| crystal | space group | system | method | remark | result |
|---|---|---|---|---|---|
| LiCl(100) (Fm-3m) deposited on CuI(10-10) (P6<sub>3</sub>mc) | - | - | ML-r2SCAN+rVV10 | this method failed a lab check | interface separation energy 0.14 J/m² |
| CsRbTiS3 | C2/m | (001) surface, from the bulk band edges | ML-HSE06 hybrid DFT | - | IP 4.92 eV |
| GaSe(0001) (P-6m2) deposited on InVO<sub>4</sub>(010) (Cmcm) | - | - | ML-r2SCAN+rVV10 | this method failed a lab check | interface separation energy 0.23 J/m² |
| interface of In<sub>0.5625</sub>Al<sub>0.1875</sub>Ga<sub>0.25</sub>As with In<sub>0.4375</sub>Ga<sub>0.5625</sub>As<sub>0.75</sub>Sb<sub>0.25</sub> on a (001) AlP<sub>0.6875</sub>Sb<sub>0.3125</sub> substrate | - | - | ML-HSE06 with spin–orbit coupling | this method failed a lab check | valence-band offset (In<sub>0.5625</sub>Al<sub>0.1875</sub>Ga<sub>0.25</sub>As minus In<sub>0.4375</sub>Ga<sub>0.5625</sub>As<sub>0.75</sub>Sb<sub>0.25</sub>) -0.45 eV |
| Ti(0001)/single-layer ZrNCl contact | - | - | ML-r2SCAN+rVV10 with HSE06 band edges | this method failed a lab check | electron Schottky barrier -0.23 eV |
| Rh(100) (Fm-3m) deposited on Ca<sub>2</sub>PI(0001) (R-3m) | - | - | ML-r2SCAN+rVV10 | this method failed a lab check | interface separation energy 1.00 J/m² |
| ScInGaN<sub>3</sub> | Amm2, orthorhombic | - | ML-DD-RSH-CAM with spin-orbit coupling | - | estimated VBM–CBM gap 2.52 eV |
| amorphous Si25Ge27Te48 | - | - | ML-r2SCAN with HSE06's shift | a learned potential made the glass; this method failed a lab check | estimated Tauc gap 0.72 eV |
| LaAu6In2 | Immm | - | ML-r2SCAN meta-GGA | - | bulk elastic modulus 96 GPa |
| Y<sub>2</sub>InN | P6<sub>3</sub>/mmc, hexagonal | - | ML-r2SCAN meta-GGA | - | plasma frequency ω<sub>p</sub> 4.02 eV |
| bilayer of LuOBr | - | - | ML-r2SCAN+rVV10 | this method failed a lab check | separation work 0.272 J/m² |
| NiIrMg | P4/nmm, tetragonal | - | ML-r2SCAN meta-GGA | - | bulk elastic modulus 159 GPa |
| BaRa3Y4Ir4 | P-4 | - | ML-r2SCAN meta-GGA | - | estimated VBM–CBM gap 0.00 eV |
| interface of β-Al<sub>0.75</sub>In<sub>0.5</sub>Ga<sub>0.75</sub>O<sub>3</sub> with β-Al<sub>1.25</sub>In<sub>0.25</sub>Ga<sub>0.5</sub>O<sub>3</sub> on a (−201) β-Al<sub>0.25</sub>Ga<sub>1.75</sub>O<sub>3</sub> substrate | - | - | an ML model of a dielectric-dependent hybrid with spin–orbit coupling | this method failed a lab check | valence-band offset (β-Al<sub>0.75</sub>In<sub>0.5</sub>Ga<sub>0.75</sub>O<sub>3</sub> minus β-Al<sub>1.25</sub>In<sub>0.25</sub>Ga<sub>0.5</sub>O<sub>3</sub>) 0.45 eV |
| MnNb3C6 | P6322 | neutral Mn vacancy, Mn-rich | ML-r2SCAN meta-GGA | - | energy of formation 1.65 eV |
| Er<sub>2</sub>Co<sub>3</sub>Ni<sub>5</sub> | C2/c, monoclinic | - | ML-r2SCAN meta-GGA | - | formation energy -0.26 eV per atom |